Machine-learning estimates (not first-principles results).

[ML-DFT (r2SCAN)] a-ZrO2 with a Cd3Pt overlayer (remark: a learned potential made the glass): unrelaxed work of separation = 0.74 J m⁻²
[ML-DFT (r2SCAN)] crystalline ZrTaN2 on amorphous ZrO2 (remark: a learned potential made the glass): unrelaxed work of separation = 1.35 J m⁻²
[ML-DFT (r2SCAN)] a-Al2O3 with a crystalline W3Al overlayer (remark: a learned potential made the glass): unrelaxed work of separation = 2.42 J m⁻²
[ML-DFT (r2SCAN)] a-HfO2 with a largely disordered Re3Ca overlayer, interfacial oxygen 2 nm⁻² (remark: a learned potential made the glass): unrelaxed work of separation = 3.70 J m⁻²